Crystal  Space group  System  Method  Remark  Result
Pb(111) coating on Li-terminated LiAlO2(101) (γ-LiAlO2 type)  -  -  ML-r2SCAN+rVV10  this method failed a lab check  reversible work per unit area to separate the interface into two free surfaces 0.38 J/m^2
interface between Pr0.7Zr0.3ON0.43 and GaN  -  -  ML-r2SCAN with hybrid band edges  a learned potential made the glass; this method failed a lab check; 4f levels left out  conduction band lineup (Pr0.7Zr0.3O1N0.43 measured from GaN) 0.93 eV
triclinic K2ScInGe4O12  P-1  -  ML-r²SCAN  -  electron effective mass m* 0.44 m₀
orthorhombic Na2S2O7  Fdd2  (111) slab  ML-r²SCAN  -  E_vac − E_VBM 7.23 eV
1L MoS2/TiSe2  -  -  ML-r2SCAN+rVV10 with HSE06 band edges  this method failed a lab check  Schottky barrier height for electrons 1.24 eV
La(001) on LaInO3(010) (orthorhombic perovskite structure)  -  -  ML-r2SCAN+rVV10 with HSE06 band edges  -  Schottky barrier height for electrons 0.78 eV
tetragonal Nb3Se2S4  P42/n  (211) slab  ML-r2SCAN+D4  -  surface energy per unit area 0.47 J/m^2
monoclinic Lu2Co3Sn5  C2/c  -  ML-r²SCAN  -  modulus of elasticity in shear 48.0 GPa
monoclinic Cr2TiS4  C2/m  (20-1) slab  ML-r²SCAN  -  WF 4.71 eV
interface of KTaO3 with BaZr0.25Ti0.75O3, strained to NaNb0.75Sb0.25O3 (001)  -  -  an ML model of a dielectric-dependent hybrid with spin–orbit coupling  this method failed a lab check  valence band lineup (KTaO3 measured from BaZr0.25Ti0.75O3) -0.30 eV
rhombohedral Ti5Ga2C3  R-3m  -  ML-r²SCAN  -  intrinsic resistivity at 300 K 17.7 uOhm cm
monoclinic CdCaPdO3  C2/m  -  ML-r²SCAN  without LO-TO splitting  maximum zone-center phonon frequency (no LO-TO splitting) 616 cm^-1